Approximate values from a learned model for known or invented materials

When Bi$_{4}$Ta$_{2}$O$_{11}$ (P$\bar{1}$) is calculated with ML-r²SCAN, the ion-clamped dielectric constant (r²SCAN) is 5.6.

When Sc2ZrPtMg2Al3 (P-1) is calculated with ML-r²SCAN, the formation energy per atom is -0.6 eV/atom.

When Rb$_{3}$SbAs$_{2}$O$_{3}$F$_{12}$ (P$\bar{6}$2m) (300 K) is calculated with ML-r²SCAN, the isotope-pure lattice thermal conductivity (LTC) is 0.5 W/m·K.

When Pd vacancy diffusion in Ta$_{8}$Mn$_{3}$Pd$_{26}$ (I4/mcm) (path: the easiest) is calculated with ML-r²SCAN on a learned potential's paths, the E$_{m}$ is 1.2 eV.

We ran ML-r²SCAN, quasi-harmonic to first order on Sr$_{2}$Cu$_{3}$Pt (P4$_{3}$32) and found that its mean linear thermal expansion coefficient at 300 K from r2SCAN is 17 ×10⁻⁶ K⁻¹.

We ran ML-HSE06 on the (0001) surface of BiInF$_{6}$ (R$\bar{3}$) (from the bulk band edges) and found that its ionization potential is 9.1 eV.

We ran ML-r²SCAN+rVV10 on a rhombohedral KYS$_{2}$(10$\bar{1}$4)/orthorhombic GeSe(100) stack (remark: this method failed a lab check) and found that its W$_{sep}$ is 0.5 J m-2.

When the junction between AlGaN (Al fraction 0.375) and InAlN (In fraction 0.1875), coherently strained to (10$\bar{1}$0)-oriented Al$_{0.625}$Ga$_{0.375}$N is calculated with ML-HSE06+SOC (remark: this method failed a lab check), the conduction band offset E$_{c}$(In$_{0.1875}$Al$_{0.8125}$N) − E$_{c}$(Al$_{0.375}$Ga$_{0.625}$N) is -0.2 eV.

We ran ML-r²SCAN on the (112) surface of IrZn$_{2}$Sb (Cm) and found that its work function Φ is 4.5 eV.

We ran ML-r²SCAN+rVV10 on amorphous 42.2Ta$_{2}$O$_{5}$–43.8TiO$_{2}$–8.6B$_{2}$O$_{3}$–5.5Nb$_{2}$O$_{5}$ (mol%) (remark: a learned potential made the glass) and found that its energy of formation is -3.0 eV/atom.

We ran ML-r²SCAN on the (2$\bar{1}$$\bar{1}$2) surface of Ni$_{6}$La$_{2}$O$_{9}$ (P$\bar{3}$1m) and found that its ionization potential is 4.1 eV.

When the (100) surface of CrMn$_{2}$As$_{3}$ (Pm) is calculated with ML-RPBE, the E$_{ads}$(O) from RPBE is 0.1 eV.

When P2/c InNbO4(110) on P63mc CdSe(11-20) is calculated with ML-r²SCAN+rVV10 with HSE06 band edges, the valence band offset E$_{v}$(InNbO$_{4}$) − E$_{v}$(CdSe) is -2.1 eV.

When ZrRh$_{5}$Zn$_{2}$ (I4/mmm) is calculated with ML-r²SCAN, the predicted bandgap energy is 0.0 eV.

When Cs$_{2}$IrOBr$_{5}$ (Cmcm) (300 K) is calculated with ML-r²SCAN+rVV10, the isotope-pure lattice thermal conductivity (LTC) is 0.4 W/m·K.

When Si$_{2}$B$_{6}$C (Ccce) is calculated with ML-r²SCAN, the G is 154 GPa.